Values estimated by a neural network for possibly hypothetical materials

[ML-r²SCAN] Ir host with K solute at T = 800 K: grain boundary segregation free energy = -2.09 eV
[ML-r²SCAN] Al host with La solute at T = 500 K: grain boundary segregation free energy = -1.82 eV
[ML-r²SCAN] Ca in hcp Co at 700 K: grain boundary segregation free energy = -1.35 eV
[ML-r²SCAN] Ni in Rh at 600 K: grain boundary segregation free energy = -0.20 eV
[ML-r²SCAN] Al host with Fe solute at T = 550 K: grain boundary segregation free energy = -0.35 eV
[ML-r²SCAN] Al host with Y solute at T = 700 K: grain boundary segregation free energy = -0.92 eV
[ML-r²SCAN] Cu host with Sn solute at T = 800 K: grain boundary segregation free energy = -0.60 eV
[ML-r²SCAN] Rh host with Y solute at T = 400 K: grain boundary segregation free energy = -1.24 eV
[ML-r²SCAN] Pd host with Sb solute at T = 450 K: grain boundary segregation free energy = -0.40 eV
[ML-r²SCAN] Mn in W at 900 K: grain boundary segregation free energy = -0.62 eV
[ML-r²SCAN] Ag host with Cr solute at T = 750 K: grain boundary segregation free energy = -0.03 eV
[ML-r²SCAN] Cu host with Te solute at T = 550 K: grain boundary segregation free energy = -0.95 eV
[ML-r²SCAN] Ru host with Ta solute at T = 750 K: grain boundary segregation free energy = -0.25 eV
[ML-r²SCAN] Cu host with Au solute at T = 400 K: grain boundary segregation free energy = -0.34 eV
[ML-r²SCAN] Mg in Ag at 850 K: grain boundary segregation free energy = -0.13 eV
[ML-r²SCAN] C in Pd at 500 K: grain boundary segregation free energy = -0.27 eV
[ML-r²SCAN] W host with Zn solute at T = 650 K: grain boundary segregation free energy = -0.91 eV
[ML-r²SCAN] Al host with Tl solute at T = 550 K: grain boundary segregation free energy = -0.76 eV
[ML-r²SCAN] Ag host with Br solute at T = 600 K: grain boundary segregation free energy = -0.53 eV
[ML-r²SCAN] V in Al at 900 K: grain boundary segregation free energy = -0.21 eV
[ML-r²SCAN] Al host with Ir solute at T = 800 K: grain boundary segregation free energy = -0.62 eV
[ML-r²SCAN] Mo host with Sb solute at T = 550 K: grain boundary segregation free energy = -1.15 eV
[ML-r²SCAN] Cu host with Ca solute at T = 650 K: grain boundary segregation free energy = -1.36 eV
[ML-r²SCAN] Pd host with Si solute at T = 500 K: grain boundary segregation free energy = -0.95 eV
[ML-r²SCAN] Se in Cu at 700 K: grain boundary segregation free energy = -0.80 eV
[ML-r²SCAN] W host with Mn solute at T = 550 K: grain boundary segregation free energy = -0.66 eV
[ML-r²SCAN] Pd host with C solute at T = 700 K: grain boundary segregation free energy = -0.23 eV
[ML-r²SCAN] Co host with Ti solute at T = 450 K: grain boundary segregation free energy = -0.38 eV
[ML-r²SCAN] Rh host with Y solute at T = 800 K: grain boundary segregation free energy = -1.17 eV
[ML-r²SCAN] Tc impurity in HCP Co at T = 700 K: grain boundary segregation free energy = -0.22 eV
[ML-r²SCAN] Hg impurity in HCP Co at T = 450 K: grain boundary segregation free energy = -0.65 eV
[ML-r²SCAN] Mo host with Ti solute at T = 750 K: grain boundary segregation free energy = -0.10 eV